Estimated by a model fitted to DFT

diamond cubic Si (Fd-3m), one C atom in an interstitial position with one Ba atom in place of a host Si atom as its nearest neighbour by ML-predicted HSE06 -> fixed-charge binding energy for Ba_Si(0) + C_i(0) → Ba_Si–C_i(0) 1.73 eV
zinc-blende GaAs, single Se atom replacing As immediately neighbouring O occupying one As site by ML-HSE06 -> binding energy (positive if they attract) (between neutral defects) 1.16 eV
4H-SiC, Te on C's site next to interstitial Fe by ML-predicted HSE06 -> defect-pair binding energy for Te_C(+2) + Fe_i(+1) → Te_C–Fe_i(+3) -0.99 eV
wurtzite ZnO, N_O substitutional defect in the first coordination shell of the Cd_Zn substitutional defect by surrogate HSE06 -> binding energy (positive if they attract) (Cd_Zn(0) + N_O(-1) → Cd_Zn–N_O(-1)) 0.02 eV
bulk 2H-WSe2, Fe atom at an interstitial site beside Ga on the W site by ML-predicted HSE06 -> binding energy (positive if they attract) (between neutral defects) 2.75 eV
bulk hexagonal BN, Fe on B's site next to Y on B's site by ML-estimated HSE06 -> energy gain upon Fe_B(0) + Y_B(+1) → Fe_B–Y_B(+1) 1.01 eV
zinc-blende SiGe (F-43m), substitutional O on the Ge sublattice paired with a Pt_Ge substitution, an ordered alloy by ML-HSE06 -> binding energy (positive if they attract) (O_Ge(+2) + Pt_Ge(0) → O_Ge–Pt_Ge(+2)) 0.56 eV
rutile SnO2, Be on Sn's site next to Be on Sn's site by ML-predicted HSE06 -> binding energy (positive if they attract) (Be_Sn(-2) + Be_Sn(-2) → Be_Sn–Be_Sn(-4)) -1.34 eV
β-Ga2O3, empty Ga lattice site as a nearest neighbour of an interstitial Ni atom by estimated HSE06 -> binding energy (positive if they attract) (v_Ga(-3) + Ni_i(+2) → v_Ga–Ni_i(-1)) 4.44 eV
wurtzite GaN, Be_i defect with a single I atom replacing N as its nearest neighbour by ML-estimated HSE06 -> binding energy (positive if they attract) (between neutral defects) 0.59 eV
In0.5Ga0.5As, with In and Ga in alternate (001) planes (the real alloy is mostly random), complex of a single Li interstitial and the V_As defect at nearest-neighbour separation by ML-HSE06 -> defect-pair binding energy for v_As(+1) + Li_i(+1) → v_As–Li_i(+2) -0.01 eV
Hf0.5Zr0.5O2 in hafnia's polar orthorhombic form, with Hf and Zr in alternate (001) planes, vacancy left by a missing O atom directly beside an interstitial N atom by estimated HSE06 -> binding energy at E_F = the conduction band's bottom 0.71 eV
β-Si3N4, nearest-neighbour configuration of Ga on the Si sublattice and Si substituting for N by ML-estimated HSE06 -> binding energy associated with Ga_Si(0) + Si_N(+2) → Ga_Si–Si_N(+2) 3.4 eV
rutile GeO2, interstitial nickel beside lanthanum replacing a germanium atom by estimated HSE06 -> charge-neutral pair binding energy 3 eV
hafnon, HfSiO4, Ge at a site normally held by Si and the Be_Hf substitutional defect side by side by ML-predicted HSE06 -> fixed-charge binding energy for Be_Hf(-2) + Ge_Si(-2) → Be_Hf–Ge_Si(-4) -0.72 eV
monoclinic HfO$_2$, complex of a N dopant on an O site and vanadium in an interstitial position by surrogate HSE -> pair binding energy (N$_{\mathrm{O}}^{-}$ + vanadium$_{\mathrm{i}}^{-}$ -> (N$_{\mathrm{O}}$–vanadium$_{\mathrm{i}}$)$^{2-}$, energy cost of separating the pair) 0.05 eV